Q: What does ML-r2SCAN+U give for Cu2V3Mo(PO4)6 [P1]?
A: The shear wave velocity is 3.56 km s⁻¹.

Q: What does ML-r2SCAN meta-GGA give for K$_2$TiO$_7$Se$_2$ClF [P2$_1$]?
A: The shear wave velocity is 2.31 km s⁻¹.

Task: estimate the ML-r2SCAN+rVV10 result for SrGa2Se2S2 [Cccm].
Answer: shear wave velocity 2.37 km s⁻¹

Task: estimate the ML-r2SCAN+rVV10 result for Al2CrTe4 [P-3m1].
Answer: shear wave velocity 1.57 km s⁻¹

Task: estimate the ML-r2SCAN+rVV10 result for HgH$_4$SeS$_6$ [Pna2$_1$].
Answer: shear wave velocity 1.43 km s⁻¹

Task: estimate the ML-r2SCAN meta-GGA result for AgRu$_2$Mg$_8$ [C2/m].
Answer: shear wave velocity 2.62 km s⁻¹

Task: estimate the ML-r2SCAN meta-GGA result for Al6Fe3Te2Se9S [P1].
Answer: shear wave velocity 2.25 km s⁻¹

Q: What does ML-r2SCAN meta-GGA give for AlGa$_2$Cu$_5$ [Cmmm]?
A: The shear wave velocity is 2.37 km s⁻¹.

Task: estimate the ML-r2SCAN meta-GGA result for Al$_2$ZnAu$_7$ [I4/mmm].
Answer: shear wave velocity 1.22 km s⁻¹

Task: estimate the ML-r2SCAN meta-GGA result for Cu3SrSe4 [P-43m].
Answer: shear wave velocity 1.62 km s⁻¹

Q: What does ML-r2SCAN+rVV10 give for Ge2AsTe4 [C2/m]?
A: The shear wave velocity is 1.79 km s⁻¹.

Task: estimate the ML-r2SCAN meta-GGA result for RuRhTi4Si2 [P4/mmm].
Answer: shear wave velocity 3.22 km s⁻¹

Task: estimate the ML-r2SCAN meta-GGA result for Sr2AgZn4Sn3 [P-4m2].
Answer: shear wave velocity 1.86 km s⁻¹

Task: estimate the ML-r2SCAN meta-GGA result for CaLa3Pd4 [P4/mmm].
Answer: shear wave velocity 1.64 km s⁻¹

Task: estimate the ML-r2SCAN meta-GGA result for Sr3Pt2Cu4 [C2/m].
Answer: shear wave velocity 1.87 km s⁻¹

Q: What does ML-r2SCAN+rVV10 give for RhSrBaGe [R3m]?
A: The shear wave velocity is 1.152 km s⁻¹.